Estimated by a model fitted to DFT

estimated r2SCAN+rVV10 gives V (110)/WO3 (001) (remark: this method failed a lab check: a work of adhesion's change between two substrates) an ideal work of separation of 3.12 J m⁻².
estimated r2SCAN+rVV10 gives Pnnm CaCl2(110) on I-42d CuAlTe2(110) an ideal work of separation of 0.36 J m⁻².